Values estimated by a neural network for real and hypothetical materials.

Calculations on the tetragonal CoZr₂Ge (211) surface [P4₂/n] with ML-r2SCAN yield an E_surf of 1.72 J/m².

With ML-r2SCAN, we obtain for the (112) surface of Mn2Cr3W3 [Pmmm] an E_surf of 2.80 J/m².

With ML-r2SCAN+U, we obtain for the (01-1) surface of Mn(SO4)F [P-1] an E_surf of 0.40 J/m².

With ML-r2SCAN, we obtain for the cubic Ta₃In₃GeB₄ (100) surface [Pn3̄] an E_surf of 0.66 J/m².

Calculations on the tetragonal Ge₄Mg₅ (310) surface [I4/mmm] with ML-r2SCAN yield an E_surf of 0.61 J/m².

With ML-r2SCAN, we obtain for the (010) surface of Ba2InMoO6 [P21/c] an E_surf of 0.96 J/m².

Calculations on the triclinic MgTa₈Al₃B₉ (001) surface [P1̄] with ML-r2SCAN yield an E_surf of 1.70 J/m².

Calculations on the (001) surface of BaTe2O5 [P21/c] with ML-r2SCAN yield an E_surf of 0.32 J/m².

Calculations on the monoclinic La₃C₂ (100) surface [C2/m] with ML-r2SCAN yield an E_surf of 0.49 J/m².

Calculations on the (110) surface of GaAlSiO4 [Pna21] with ML-r2SCAN yield an E_surf of 0.70 J/m².

With ML-r2SCAN, we obtain for the monoclinic Sr₂AgWO₆ (201̄) surface [C2/m] an E_surf of 0.80 J/m².

Calculations on the cubic Ca₃PI₃ (210) surface [Pm3̄m] with ML-r2SCAN+rVV10 yield an E_surf of 0.57 J/m².

With ML-r2SCAN, we obtain for the (101) surface of Pd5AgNi [P4/mmm] an E_surf of 1.58 J/m².

With ML-r2SCAN, we obtain for the (121) surface of PrRuRh [Imma] an E_surf of 1.62 J/m².

With ML-r2SCAN, we obtain for the orthorhombic Zn₁₄Ga₁₁Co₆ (110) surface [Cmcm] an E_surf of 1.11 J/m².

With ML-r2SCAN, we obtain for the tetragonal SrLa₄Pt₄ (112) surface [I4/m] an E_surf of 0.71 J/m².